{"formula": "tetragonal Th₃B₂", "sg": "P4/mbm, tetragonal", "case": "(201) surface", "xc": "ML-RPBE", "adsorption energy of S by RPBE [eV]": -3.20}
{"formula": "tetragonal LaNi₂Ge₂", "sg": "I4/mmm, tetragonal", "case": "(211) surface", "xc": "an ML model of the study of adsorption in HSE06+D4 (starting from r2SCAN's structures)", "adsorption energy of F by HSE06+D4 [eV]": -1.91}
{"formula": "cubic Co₂ZnGe", "sg": "Fm3̄m, cubic", "case": "(110) surface", "xc": "ML-RPBE", "adsorption energy of H by RPBE [eV]": -0.53}
{"formula": "Mg3Sb", "sg": "Pm-3m", "case": "(111) surface", "xc": "ML-RPBE", "adsorption energy of H by RPBE [eV]": -0.15}
{"formula": "tetragonal Fe₁₁Co₄", "sg": "P4₂/mnm, tetragonal", "case": "(100) surface", "xc": "ML-r2SCAN meta-GGA", "adsorption energy of F by r2SCAN [eV]": -1.40}
{"formula": "monoclinic Na₃Te₂", "sg": "P2₁/m, monoclinic", "case": "(001) surface", "xc": "an ML model of the study of adsorption in HSE06 (starting from r2SCAN's structures)", "adsorption energy of H by HSE06 [eV]": 0.78}
{"formula": "Li2MgSnSe4", "sg": "I-4", "case": "(102) surface", "xc": "an ML model of the study of adsorption in HSE06+D4 (starting from r2SCAN's structures)", "adsorption energy of N by HSE06+D4 [eV]": 1.80}
{"formula": "orthorhombic PtAu₃In₈", "sg": "Cmcm, orthorhombic", "case": "(131) surface", "xc": "ML-r2SCAN meta-GGA", "adsorption energy of H by r2SCAN [eV]": 0.04}
{"formula": "rhombohedral Sr₄IrO₆", "sg": "R3̄c, rhombohedral", "case": "(112̄0) surface", "xc": "an ML model of the study of adsorption in HSE06 (starting from r2SCAN's structures)", "adsorption energy of N by HSE06 [eV]": 1.70}
{"formula": "orthorhombic FeSb", "sg": "Pnma, orthorhombic", "case": "(011) surface", "xc": "ML-r2SCAN meta-GGA", "adsorption energy of O by r2SCAN [eV]": 0.22}
{"formula": "V3Te", "sg": "I-4", "case": "(110) surface", "xc": "ML-BEEF-vdW, on RPBE's structures", "adsorption energy of H by BEEF-vdW [eV]": -0.81}
{"formula": "KAc2TaO6", "sg": "C2/m", "case": "(111) surface", "xc": "an ML model of the study of adsorption in HSE06+D4 (starting from r2SCAN's structures)", "adsorption energy of OH by HSE06+D4 [eV]": 1.11}
{"formula": "tetragonal ZrRu₄P₂", "sg": "P4₂/mnm, tetragonal", "case": "(110) surface", "xc": "ML-r2SCAN meta-GGA", "adsorption energy of CO by r2SCAN [eV]": -2.34}
{"formula": "ZrScGe", "sg": "P4bm", "case": "(101) surface", "xc": "ML-r2SCAN meta-GGA", "adsorption energy of H by r2SCAN [eV]": -1.36}
{"formula": "tetragonal Ta₅Ru₂As", "sg": "I4/mcm, tetragonal", "case": "(001) surface", "xc": "ML-RPBE", "adsorption energy of O by RPBE [eV]": -2.53}
{"formula": "monoclinic Mg₃AlInGe₃As₈", "sg": "Cm, monoclinic", "case": "(010) surface", "xc": "ML-r2SCAN meta-GGA", "adsorption energy of C by r2SCAN [eV]": 3.89}
{"formula": "PdNi4Zn", "sg": "F-43m", "case": "(100) surface", "xc": "ML-r2SCAN meta-GGA", "adsorption energy of H by r2SCAN [eV]": -0.66}
{"formula": "Sm4SeS3", "sg": "C2/m", "case": "(10-3) surface", "xc": "ML-RPBE", "adsorption energy of CO by RPBE [eV]": -0.51}
{"formula": "tetragonal MgHf₂", "sg": "I4/mmm, tetragonal", "case": "(001) surface", "xc": "ML-RPBE", "adsorption energy of S by RPBE [eV]": -3.35}
{"formula": "trigonal V₆Cd₄Tl₂O₃", "sg": "P3m1, trigonal", "case": "(0001) surface", "xc": "ML-RPBE", "adsorption energy of O by RPBE [eV]": 1.71}
{"formula": "Dy2ThSi4", "sg": "Immm", "case": "(001) surface", "xc": "ML-r2SCAN meta-GGA", "adsorption energy of S by r2SCAN [eV]": -2.60}
{"formula": "tetragonal Cu₂ZnO₄", "sg": "I4₁/amd, tetragonal", "case": "(001) surface", "xc": "an ML model of the study of adsorption in HSE06 (starting from r2SCAN's structures)", "adsorption energy of OH by HSE06 [eV]": 1.50}
{"formula": "orthorhombic PrNi₂In", "sg": "Pmma, orthorhombic", "case": "(001) surface", "xc": "ML-RPBE", "adsorption energy of S by RPBE [eV]": -1.81}
{"formula": "trigonal SrGe₂", "sg": "P3̄m1, trigonal", "case": "(112̄0) surface", "xc": "ML-RPBE", "adsorption energy of CH3 by RPBE [eV]": 0.62}
{"formula": "monoclinic Y₂Al₂Ge₃", "sg": "C2/m, monoclinic", "case": "(100) surface", "xc": "ML-r2SCAN meta-GGA", "adsorption energy of O by r2SCAN [eV]": -1.63}
{"formula": "Ca3Al2Si3", "sg": "Cmcm", "case": "(110) surface", "xc": "ML-RPBE", "adsorption energy of H by RPBE [eV]": -0.33}
{"formula": "Ag3Ni2Zn3", "sg": "C2/m", "case": "(100) surface", "xc": "ML-RPBE", "adsorption energy of CO by RPBE [eV]": -0.84}
{"formula": "tetragonal NbMoN", "sg": "P4/nmm, tetragonal", "case": "(001) surface", "xc": "ML-r2SCAN meta-GGA", "adsorption energy of H by r2SCAN [eV]": -0.17}
{"formula": "orthorhombic TiCoIr", "sg": "Imma, orthorhombic", "case": "(101) surface", "xc": "ML-RPBE", "adsorption energy of H by RPBE [eV]": -0.62}
{"formula": "hexagonal Ta₈MoP₃O₄", "sg": "P6₃mc, hexagonal", "case": "(101̄1) surface", "xc": "ML-r2SCAN meta-GGA", "adsorption energy of S by r2SCAN [eV]": -3.02}
{"formula": "orthorhombic Ca₃ZnTe₄", "sg": "Cmmm, orthorhombic", "case": "(201) surface", "xc": "an ML model of the study of adsorption in HSE06+D4 (starting from r2SCAN's structures)", "adsorption energy of H by HSE06+D4 [eV]": 1.10}
{"formula": "hexagonal HfFe₂", "sg": "P6₃/mmc, hexagonal", "case": "(101̄0) surface", "xc": "an ML model of the study of adsorption in HSE06 (starting from r2SCAN's structures)", "adsorption energy of CO by HSE06 [eV]": -2.75}